monoclinic CaPtO<sub>3</sub> (calcium platinum oxide) (space group C2/c, no. 15)
functional: ML-r²SCAN + SOC
valence spin splitting: 0.00 meV